Machine-learning estimates (not simulated directly).

Formula	Symmetry	Case	Functional	Remark	Transition level above valence band (0/-1) [eV]
columbite Nb2MgO6	-	hydrogen at an interstitial site	ML-DD-RSH-CAM	further charges may be stable	5.51
TaCs3P8	I4/mcm, tetragonal	antisite phosphorus on the tantalum sublattice	ML-HSE06 hybrid DFT	further charges may be stable	1.61
wurtz-stannite MgCu2SiSe4	-	chromium replacing magnesium	ML-DD-RSH-CAM	further charges may be stable	1.87
Na2Sb3Rh5S7	P-43n, cubic	antisite antimony on the sulfur sublattice	ML-HSE06 hybrid DFT	further charges may be stable	0.23
Ag2CrAlO4	P-3m1	Ag vacancy	ML-DD-RSH-CAM	further charges may be stable	0.44
YAgSe2	Cm	Te on Se's site	ML-r2SCAN with HSE06 band edges	further charges may be stable	1.92
YB3O6	Ibam, orthorhombic	germanium replacing boron	ML-r2SCAN with HSE06 band edges	further charges may be stable	3.60
AlZnAsSe	R3m, rhombohedral	arsenic vacancy defect	ML-r2SCAN with HSE06 band edges	further charges may be stable	1.40
HoTlSe2	R-3m, rhombohedral	lead replacing thallium	ML-r2SCAN+rVV10 with HSE06 band edges	further charges may be stable; 4f levels left out	1.25
Ag2ZrSe2O6F2	Cmce, orthorhombic	scandium replacing zirconium	ML-r2SCAN with HSE06 band edges	further charges may be stable	0.96
Ba2YSbO6	Fm-3m	K on Ba's site	ML-DD-RSH-CAM	further charges may be stable	1.37
C8H6BrNO3	P-1, triclinic	hydrogen vacancy defect	ML-r2SCAN with HSE06 band edges	further charges may be stable	2.32
Mo3Ga2O12	Pbcn, orthorhombic	nitrogen replacing oxygen	ML-r2SCAN with HSE06 band edges	further charges may be stable	2.44
La2O6S	C2/c, monoclinic	fluorine replacing oxygen	ML-r2SCAN with HSE06 band edges	further charges may be stable	6.45
P2Se2O9	P2_1/c, monoclinic	antisite selenium on the phosphorus sublattice	ML-r2SCAN with HSE06 band edges	further charges may be stable	2.63
SrCuTeF	P4/nmm	Li on Sr's site	ML-r2SCAN with HSE06 band edges	further charges may be stable	0.06
GeSe	Pnma	Sb on Se's site	ML-r2SCAN+rVV10 with HSE06 band edges	further charges may be stable	0.29
Zn7Hg5S12	I-4, tetragonal	sulfur vacancy defect	ML-DD-RSH-CAM	further charges may be stable	2.32
Pd3Ta2Se8	Pbam, orthorhombic	nickel replacing tantalum	ML-r2SCAN with HSE06 band edges	further charges may be stable	0.77
V2Zn2O7	P1, triclinic	oxygen interstitial	ML-r2SCAN with HSE06 band edges	further charges may be stable	2.24
Cu2MgSiSe2S2	Fmm2	Bi on Se's site	ML-HSE06 hybrid DFT	further charges may be stable	1.20
L-Mg2NF	-	antisite nitrogen on the fluorine sublattice	ML-HSE06 hybrid DFT	further charges may be stable	1.00
zinc-blende AlN	-	magnesium replacing aluminum	ML-r2SCAN with HSE06 band edges	further charges may be stable	1.20
TlKSbF5	Cmcm, orthorhombic	lead replacing thallium	ML-r2SCAN with HSE06 band edges	further charges may be stable	4.15
ordered CuIn0.5Al0.5S2	I-4, tetragonal	magnesium replacing aluminum	ML-r2SCAN with HSE06 band edges	further charges may be stable	0.17
C18H32CdN6O8	C2, monoclinic	chlorine replacing oxygen	ML-r2SCAN+rVV10 with HSE06 band edges	further charges may be stable	4.55
V2O11Se2	C2/c, monoclinic	manganese replacing vanadium	ML-HSE06 hybrid DFT	further charges may be stable	2.44
ordered Cd0.25Zn0.75Se	P-43m, cubic	nitrogen replacing selenium	ML-HSE06 hybrid DFT	further charges may be stable	0.11
MoSe2	R3m, rhombohedral	manganese replacing molybdenum	ML-r2SCAN+rVV10 with HSE06 band edges	further charges may be stable	0.79
YAsSe3	P2_1/m, monoclinic	antisite arsenic on the selenium sublattice	ML-DD-RSH-CAM	further charges may be stable	0.64
GeO2	P4_2/mnm, tetragonal	gallium replacing germanium	ML-r2SCAN with HSE06 band edges	further charges may be stable	0.63
Sc2TeSe2	Immm, orthorhombic	palladium replacing scandium	ML-HSE06 hybrid DFT	further charges may be stable	0.27